{"formula": "Na4BiPu3S8", "sg": "R-3m", "xc": "ML-r2SCAN meta-GGA", "separation between the lowest conduction band and the next one of the same spin [eV]": 0.00}
{"formula": "SrLa2MnO6", "sg": "Cc", "xc": "ML-r²SCAN+U", "separation between the lowest conduction band and the next one of the same spin [eV]": 0.10}
{"formula": "Na3Pm2AlCr2S9", "sg": "Pm", "xc": "ML-r2SCAN meta-GGA", "separation between the lowest conduction band and the next one of the same spin [eV]": 0.05}
{"formula": "KMgCrO4", "sg": "Pnma", "xc": "ML-r²SCAN+U", "separation between the lowest conduction band and the next one of the same spin [eV]": 0.00}
{"formula": "Ag2Ni(PO4)F", "sg": "Pnma", "xc": "ML-r²SCAN+U", "separation between the lowest conduction band and the next one of the same spin [eV]": 0.71}
{"formula": "Na6GdPu3I6Cl18", "sg": "C2/c", "xc": "ML-r²SCAN+rVV10", "separation between the lowest conduction band and the next one of the same spin [eV]": 0.02}
{"formula": "Li6Mn3I4F8", "sg": "Imma", "xc": "ML-r²SCAN+U", "separation between the lowest conduction band and the next one of the same spin [eV]": 0.11}
{"formula": "InCrF3", "sg": "P-1", "xc": "ML-r²SCAN+U", "separation between the lowest conduction band and the next one of the same spin [eV]": 0.29}
{"formula": "KGdSe2", "sg": "R-3m", "xc": "ML-r²SCAN+rVV10", "separation between the lowest conduction band and the next one of the same spin [eV]": 0.35}
{"formula": "ordered Ba1.2Sr0.8MnB2O6", "sg": "P2_1", "xc": "ML-r²SCAN+U", "separation between the lowest conduction band and the next one of the same spin [eV]": 0.40}
{"formula": "Cu2Ga2Ge4O13", "sg": "P2_1/m", "xc": "ML-r²SCAN+U", "separation between the lowest conduction band and the next one of the same spin [eV]": 0.00}
{"formula": "BaTm2CoO5", "sg": "Pnma", "xc": "ML-r²SCAN+U", "separation between the lowest conduction band and the next one of the same spin [eV]": 0.01}